Calculated results with some random noise added

monoclinic ZrO2 (space group P21/c), germanium–magnesium defect pair (Ge_Zr–Mg_Zr) by approximate DFT-HSE06 => binding energy (> 0 is attractive) for Ge_Zr²⁻ + Mg_Zr²⁻ -> (Ge_Zr-Mg_Zr)⁴⁻ -0.7 eV
sapphire (Al2O3), carbon–hydrogen defect pair (C_O–H_i) by approximate DFT-HSE06 => donor level (+/0) above E_v 1.94 eV
monoclinic HfO2, niobium–nitrogen defect pair (Nb_Hf–N_i) by approximate DFT-HSE06 (remark: Nb_Hf–N_i can rearrange into a lower defect) => transition level (2+/0) above E_v 1.9 eV
4H-SiC (space group P63mc), boron–gallium defect pair (B_Si–Ga_Si) by approximate DFT-HSE06 => double acceptor level (−/2−) above E_v 1.19 eV